# ML estimates for materials that may not exist (not first-principles results)

ML-r²SCAN predicts that the Sn–Ba antisite pair in Ba2SnO4 (I4/mmm) (charge: 0) has a formation energy of a close antisite pair of 5.57 eV.
ML-r2SCAN+rVV10 gives orthorhombic TiGe2 (001)/tetragonal BaHfN2 (001) (remark: this method failed a lab check) an ideal work of separation (W_sep) of 1.00 J/m².
ML-r²SCAN predicts that the (210) surface of TiGe (Pnma) has an electron work function of 4.35 eV.
ML-r²SCAN gives the (015) surface of Li3Co5Ge6Pt5 (Imm2) a surface energy σ of 1.26 J/m².
ML-r²SCAN gives CsRbMgGeTe4 (I222) a r2SCAN electronic dielectric constant of 5.41.
ML-r²SCAN gives NaCaMnO4 (Cmcm) a bulk modulus of 77 GPa.
ML-r²SCAN predicts that a ZrCu5/Ge (110) Schottky junction has a specific interfacial energy of 0.48 J/m².
ML-r2SCAN with HSE06 band edges gives Ni on Al's site in Al2Si2O7 (C2/c) (in the growth that favours it most) (remark: further charges may be stable) a defect formation energy E^f for a mid-gap Fermi level of 0.60 eV.
ML-r²SCAN predicts that the (100) surface of BaBe15Cd8Te8S16 (P1) has a surface energy σ of 0.43 J/m².
ML-r2SCAN+rVV10 gives the S–Ge antisite pair in Ge11S14 (Amm2) (charge: 0) a formation energy of a close antisite pair of 2.46 eV.
ML-r²SCAN gives an isolated Au solute atom in Hf (P63/mmc) an enthalpy of dissolution of the solute from its elemental form of -0.46 eV.
ML-r²SCAN gives Li4SrSb2 (I41/amd) an optical dielectric constant of 8.0.